ML-r2SCAN+rVV10 with HSE06 band edges predicts that Si₃N₄(101̄0) [P31c] with a Cr₂AlC(0001) [P6₃/mmc] overlayer (remark: this method failed a lab check) has a p-type Schottky barrier height of 2.39 eV.

ML-r2SCAN+rVV10 with HSE06 band edges gives BP(110) [F4̄3m] with a MoO₂(100) [P4₂/mnm] overlayer (remark: this method failed a lab check) a p-type Schottky barrier height of 0.75 eV.

ML-r2SCAN+rVV10 with HSE06 band edges gives InGaSb₂(100) [P4̄m2] [zincblende (110)] with a Ti₂AlC(0001) [P6₃/mmc] overlayer (remark: this method failed a lab check) a p-type Schottky barrier height of 0.29 eV.

ML-r2SCAN+rVV10 with HSE06 band edges predicts that SrSb₂O₆(101̄2) [P3̄1m] with a Nb₅Ge₃(101) [I4/mcm] overlayer (remark: this method failed a lab check) has a p-type Schottky barrier height of 4.46 eV.

ML-r2SCAN+rVV10 with HSE06 band edges predicts that InN(101̄0) [P6₃mc] with a Pt(110) [Fm3̄m] overlayer (remark: this method failed a lab check) has a p-type Schottky barrier height of 1.10 eV.

ML-r2SCAN+rVV10 with HSE06 band edges predicts that I4/mcm W5Si3(100) on C2/c Bi2Se3O10(11-1) (remark: this method failed a lab check) has a p-type Schottky barrier height of 3.23 eV.

ML-r2SCAN+rVV10 with HSE06 band edges predicts that Fm-3m Co2FeAl(110) on R3m RbSnI3(11-20), fit 2 (remark: this method failed a lab check) has a p-type Schottky barrier height of 0.09 eV.

ML-r2SCAN+rVV10 with HSE06 band edges gives CeO₂(110) [Fm3̄m] with a Cr₂AlC(0001) [P6₃/mmc] overlayer (remark: this method failed a lab check) a p-type Schottky barrier height of 2.77 eV.

ML-r2SCAN+rVV10 with HSE06 band edges gives P63/mmc Cr2AlC(0001) on F-43m GaP(110) (remark: this method failed a lab check) a p-type Schottky barrier height of 1.26 eV.

ML-r2SCAN+rVV10 with HSE06 band edges gives BaTiO₃(112̄0) [R3m] with a Ti₃Al(0001) [P6₃/mmc] overlayer (remark: this method failed a lab check) a p-type Schottky barrier height of 3.48 eV.

ML-r2SCAN+rVV10 with HSE06 band edges predicts that ZrCl₂(0001) [R3m] with a ZrW₂(111) [Fd3̄m] overlayer (remark: this method failed a lab check) has a p-type Schottky barrier height of 0.64 eV.

ML-r2SCAN+rVV10 with HSE06 band edges predicts that ZrS₂(0001) [P3̄m1] with an Ag(100) [Fm3̄m] overlayer (remark: this method failed a lab check) has a p-type Schottky barrier height of 1.44 eV.

ML-r2SCAN+rVV10 with HSE06 band edges predicts that AgCu₂PS₄(010) [Pmn2₁] with a BaPd(010) [Cmcm] overlayer (remark: this method failed a lab check) has a p-type Schottky barrier height of 1.65 eV.

ML-r2SCAN+rVV10 with HSE06 band edges gives BiI₃(0001) [R3̄] with a Re(101̄0) [P6₃/mmc] overlayer (remark: this method failed a lab check) a p-type Schottky barrier height of 2.00 eV.

ML-r2SCAN+rVV10 with HSE06 band edges predicts that Pm-3m NbIr3(100) on I-42d AgAlTe2(103), fit 4 (remark: this method failed a lab check) has a p-type Schottky barrier height of 0.62 eV.

ML-r2SCAN+rVV10 with HSE06 band edges gives CaSnO₃(010) [Pnma] with a Pt₃Ge(211) [I4/mcm] overlayer (remark: this method failed a lab check) a p-type Schottky barrier height of 2.61 eV.

ML-r2SCAN+rVV10 with HSE06 band edges predicts that Ge₂P₂Te₅(0001) [P3̄m1] with a LaRh₂(111) [Fd3̄m] overlayer (remark: this method failed a lab check) has a p-type Schottky barrier height of 0.26 eV.

ML-r2SCAN+rVV10 with HSE06 band edges gives Cmcm CrB(111) on P6322 BaAl2O4(10-10) (remark: this method failed a lab check) a p-type Schottky barrier height of 3.69 eV.

ML-r2SCAN+rVV10 with HSE06 band edges predicts that P4/mmm TiAl(001) on Fm-3m PbSe(110) (remark: this method failed a lab check) has a p-type Schottky barrier height of 0.48 eV.

ML-r2SCAN+rVV10 with HSE06 band edges predicts that I4/mcm CuAl2(211) on Fm-3m SrF2(110) (remark: this method failed a lab check) has a p-type Schottky barrier height of 6.80 eV.

ML-r2SCAN+rVV10 with HSE06 band edges predicts that P63/mmc Cr2AlC(0001) on Fm-3m BaS(100) (remark: this method failed a lab check) has a p-type Schottky barrier height of 2.86 eV.

ML-r2SCAN+rVV10 with HSE06 band edges gives InNbO₄(110) [P2/c] with a NiSi(001) [Pnma] overlayer (remark: this method failed a lab check) a p-type Schottky barrier height of 3.99 eV.

ML-r2SCAN+rVV10 with HSE06 band edges gives HfSe₃(001) [P2₁/m] with a Pt(110) [Fm3̄m] overlayer (remark: this method failed a lab check) a p-type Schottky barrier height of 0.66 eV.

ML-r2SCAN+rVV10 with HSE06 band edges predicts that AuI(001) [P4₂/ncm] with a MoB(001) [I4₁/amd] overlayer (remark: this method failed a lab check) has a p-type Schottky barrier height of 0.84 eV.